# Estimates from a network trained on simulations for materials that may not exist (not simulated directly)

formula; space group; method; ρ_calc [g/cm^3]
Ba3Li3Ge3H3Rh4; Fm-3m, cubic; ML-r²SCAN; 6.3
HfTiSn; Pma2, orthorhombic; ML-r2SCAN+rVV10; 10
In2BiP; I-42d, tetragonal; ML-r2SCAN+rVV10; 6.3
SiBi; F-43m, cubic; ML-r²SCAN; 6.4